ML-DFT (r2SCAN) predicts that Sr8In8S15O5 (Pca21) has a hole effective mass of 2.75 mₑ. ML-r²SCAN+rVV10 gives monoclinic ThOBr₂ (P2₁/m) a hole effective mass of 1.66 mₑ. ML-r²SCAN+rVV10 predicts that monoclinic PbSCl (C2/m) has a hole effective mass of 0.78 mₑ. ML-r²SCAN+U gives Cs2GdScMo4O16 (Pccm) a hole effective mass of 7.4 mₑ. ML-r²SCAN+rVV10 gives orthorhombic Rb₃SmSb₂ (Ibam) a hole effective mass of 0.98 mₑ. ML-r²SCAN+U gives monoclinic NaSiBr₂F₂ (C2/c) a hole effective mass of 2.65 mₑ. ML-r²SCAN+rVV10 predicts that Cs3Ca2CdBr9 (P-3m1) has a hole effective mass of 2.11 mₑ. ML-r²SCAN+rVV10 predicts that cubic K₂YGaI₆ (Fm-3m) has a hole effective mass of 0.62 mₑ. ML-r²SCAN+rVV10 predicts that rhombohedral WAl₁₅Sb₁₂As₄ (R3m) has a hole effective mass of 1.12 mₑ. ML-r²SCAN+rVV10 predicts that tetragonal CsMg₂Cl₅ (I4/mcm) has a hole effective mass of 4.4 mₑ. ML-r²SCAN+rVV10 gives triclinic C₁₅H₁₈N₂O₃ (P-1) a hole effective mass of 9.9 mₑ. ML-r²SCAN+rVV10 predicts that monoclinic Ba₂GeSe₃S (P2₁/m) has a hole effective mass of 0.73 mₑ. ML-DFT (r2SCAN) predicts that rhombohedral Mg₂AlCr₃Se₈ (R-3m) has a hole effective mass of 1.93 mₑ. ML-DFT (r2SCAN) predicts that Hf2TiGeMo2O10 (P-1) has a hole effective mass of 4.3 mₑ. ML-r²SCAN+rVV10 predicts that rhombohedral Na₅LiNdBr₃Cl₆ (R3) has a hole effective mass of 5.0 mₑ. ML-r²SCAN+rVV10 gives (NH4)2HPaO4 (P21/c) a hole effective mass of 5.3 mₑ.